Neural-network predictions for known or invented materials (not calculations)

Within ML-r²SCAN, ZrYN2 [R-3m] is found to have a mean linear thermal expansion at 300 K of 7.0 ppm/K.

Within ML-r²SCAN, Au2VSb [Fm-3m] is found to have a mean linear thermal expansion at 300 K of 18.2 ppm/K.

Within ML-r2SCAN+rVV10, quasi-harmonic to first order, Co4Mo3 [Cm] is found to have a mean linear thermal expansion at 300 K by r2SCAN of 8.3 10⁻⁶/K.

Within ML-r²SCAN, LuZn2Si [P6_222] is found to have a mean linear thermal expansion at 300 K of 14.5 ppm/K.

Y2Zn15Al2 [R-3m] was studied in ML-r2SCAN, quasi-harmonic to first order, where its mean linear thermal expansion at 300 K by r2SCAN equals 17.8 10⁻⁶/K.

TaY2 [Immm] was studied in ML-r2SCAN, quasi-harmonic to first order, where its mean linear thermal expansion at 300 K by r2SCAN equals 8.3 10⁻⁶/K.

Within ML-r2SCAN, quasi-harmonic to first order, CsIn3Ni3 [R-3m] is found to have a mean linear thermal expansion at 300 K by r2SCAN of 18.9 10⁻⁶/K.

Cu4NiO5 [P4_2/m] was studied in ML-r2SCAN, quasi-harmonic to first order, where its mean linear thermal expansion at 300 K by r2SCAN equals 7.4 10⁻⁶/K.

YOCl (yttrium oxychloride) [Pnma] was studied in ML-r²SCAN, where its mean linear thermal expansion at 300 K equals 13.0 ppm/K.

Within ML-r²SCAN, VSnPd [Amm2] is found to have a mean linear thermal expansion at 300 K of 12.9 ppm/K.

Within ML-r2SCAN, quasi-harmonic to first order, LaAlB3 [R-3m] is found to have a mean linear thermal expansion at 300 K by r2SCAN of 7.9 10⁻⁶/K.

Within ML-r²SCAN, Sc3AsTe [P2_1/m] is found to have a mean linear thermal expansion at 300 K of 12.4 ppm/K.